Compound & Method & Density [g/cm³] \\
\hline
amorphous Sb73Ta27 oxide & an ML model of a learned potential & 5.08 \\
amorphous Si$_{0.5}$Al$_{0.26}$La$_{0.24}$O$_{1.55}$N$_{0.13}$ & an ML model of a learned potential & 3.59 \\
amorphous Si57Ta30Ga13 oxide & an ML model of a learned potential & 3.82 \\
amorphous S18Si28Te54 & an ML model of a learned potential & 3.82 \\
amorphous Ge$_{37}$As$_{14}$Se$_{49}$ (at.%) & an ML model of a learned potential & 4.49 \\
amorphous As$_7$Sb$_{21}$Te$_{52}$S$_{20}$ (at.%) & an ML model of a learned potential & 5.34 \\
amorphous Al$_{0.54}$Ge$_{0.23}$Ti$_{0.23}$O$_{1.07}$N$_{0.44}$ & an ML model of a learned potential & 3.58 \\
amorphous Ga$_{10}$Sb$_{35}$Se$_{55}$ (at.%) & an ML model of a learned potential & 5.20 \\